Within ML-DFT-r2SCAN, a V_Nb^0 center in Ti4Nb3Mg (No. 139) (Nb-rich) is found to have a defect formation energy of 2.16 eV. A neutral Sn vacancy in TiMn4Sn (F-43m) (Sn-rich) was studied in ML-DFT-r2SCAN, where its defect formation energy equals 2.30 eV. A V_Sb^0 center in Sb2AsCa (No. 166) (Sb-rich) was studied in ML-r2SCAN+rVV10, where its defect formation energy equals 0.22 eV. A V_Ga^0 center in Ga2Ba2O5 (No. 46) (Ga-rich) was studied in ML-DFT-r2SCAN, where its defect formation energy equals 6.73 eV. Within ML-DFT-r2SCAN, a neutral Pt vacancy in Tb2PtCu (Pmc21) (Pt-rich) is found to have a defect formation energy of 3.21 eV. Within ML-DFT-r2SCAN, a V_Li^0 center in GaSrLiN2 (No. 14) (Li-rich) is found to have a defect formation energy of 2.53 eV. Within ML-r2SCAN+rVV10, a V_Te^0 center in FeBiBa2Te5 (No. 62) (Te-rich) is found to have a defect formation energy of 1.62 eV. A V_F^0 center in CrPF6 (No. 139) (F-rich) was studied in ML-r2SCAN+U, where its defect formation energy equals 4.43 eV. A neutral In vacancy in In3Sn8 (Im-3m) (In-rich) was studied in ML-DFT-r2SCAN, where its defect formation energy equals 0.34 eV. A V_Ca^0 center in ZnCaAs (No. 12) (Ca-rich) was studied in ML-DFT-r2SCAN, where its defect formation energy equals 2.75 eV. Within ML-DFT-r2SCAN, a V_Al^0 center in Al3Rh5 (No. 140) (Al-rich) is found to have a defect formation energy of 3.35 eV. A V_O^0 center in LuRa2SbO6 (No. 225) (O-rich) was studied in ML-DFT-r2SCAN, where its defect formation energy equals 4.75 eV. Within ML-DFT-r2SCAN, a V_Zr^0 center in ZrZnAs2 (No. 156) (Zr-rich) is found to have a defect formation energy of 4.46 eV. A V_Ga^0 center in SnGa3Zn (No. 11) (Ga-rich) was studied in ML-DFT-r2SCAN, where its defect formation energy equals 0.19 eV. A Vac_Ga^0 center in GaV3C2 (No. 194) (Ga-rich) was studied in ML-DFT-r2SCAN, where its defect formation energy equals 2.12 eV. Within ML-DFT-r2SCAN, a V_Co^0 center in TaCoRa2O6 (No. 225) (Co-rich) is found to have a defect formation energy of 5.18 eV.